A fitted model's guesses for materials that may not exist

ML-r²SCAN gives tetragonal InAg6Mg2 (space group P4_2/mnm, #136) an enthalpy of formation of -0.1 eV/atom.

ML-r²SCAN gives HfMnZnPd8Rh (space group P2/m) an enthalpy of formation of -0.5 eV/atom.

ML-HSEsol gives monoclinic SnMgK2Se4 (space group C2, #5) an enthalpy of formation of -1.1 eV/atom.

ML-r²SCAN+rVV10 predicts that monoclinic Bi2InSm (space group P2_1/c, #14) has an enthalpy of formation of -0.6 eV/atom.

ML-r²SCAN+U+rVV10 gives Ba2MnF6 (space group P42/mnm) an enthalpy of formation of -3.7 eV/atom.

ML-HSE predicts that monoclinic Ge2Sb2O5 (space group P2_1/m, #11) has an enthalpy of formation of -1.2 eV/atom.

ML-r²SCAN predicts that GaSb5O14 (space group P21) has an enthalpy of formation of -1.5 eV/atom.

ML-r²SCAN+rVV10 predicts that C6H11N2O4P (space group P2221) has an enthalpy of formation of -0.6 eV/atom.